Surrogate-model predictions

CsHgF₃(110) on top of KCl(100) | ML-estimated r²SCAN+rVV10 | interface separation energy 0.3 J/m^2
Fe(110)/HfSi₂(111) (C49 structure) | ML-estimated r²SCAN+rVV10 (remark: this method has passed no lab check, and failed one on pairs that react) | work of interfacial separation per unit area 4 J/m^2
ScPt(111) on top of TbAs(100) | ML-estimated r²SCAN+rVV10 | interface separation energy 1.9 J/m^2
Cr₃C₂(001) on top of cubic LaAlO₃(100) | ML-estimated r²SCAN+rVV10 (remark: this method failed a lab check: work of separation) | interface separation energy 2.3 J/m^2
Ti₂O(011̄1) on top of Fe(110) | ML-estimated r²SCAN+rVV10 | interface separation energy 4.2 J/m^2
Zr₅Te₆(101̄0) on top of BaZnF₄(110) | ML-estimated r²SCAN+rVV10 (remark: this method failed a lab check: work of separation) | interface separation energy 0.8 J/m^2
PbCl₂(100) on top of BeO(112̄0) | ML-estimated r²SCAN+rVV10 | interface separation energy 0.4 J/m^2
TaP(103) on top of Ga(100) | ML-estimated r²SCAN+rVV10 | interface separation energy 1.5 J/m^2
Y₃Ge₅(001) on top of CrB(010) | ML-estimated r²SCAN+rVV10 | interface separation energy 4.5 J/m^2
LaTe(100) on top of CoSi(100) | ML-estimated r²SCAN+rVV10 | interface separation energy 2.2 J/m^2
CoGe₂(201) on top of VB₂(101̄1) | ML-estimated r²SCAN+rVV10 | interface separation energy 2.8 J/m^2
LuPd(100) on top of HfC(100) | ML-estimated r²SCAN+rVV10 | interface separation energy 3.1 J/m^2
Sr(111)/Ta-terminated TaN(101̄1) (tungsten carbide structure) | ML-estimated r²SCAN+rVV10 (remark: this method has passed no lab check, and failed one on pairs that react) | work of interfacial separation per unit area 2 J/m^2
PtTe₂(0001) on top of RbDyO₂(0001) | ML-estimated r²SCAN+rVV10 (remark: this method failed a lab check: work of separation) | interface separation energy 0.3 J/m^2
Ir₃Si₄(100) on top of Ti(101̄0) | ML-estimated r²SCAN+rVV10 | interface separation energy 4.5 J/m^2
I41md TaAs(101) on P6/mmm YCu5(11-21) | ML-estimated r²SCAN+rVV10 | interface separation energy 2.8 J/m^2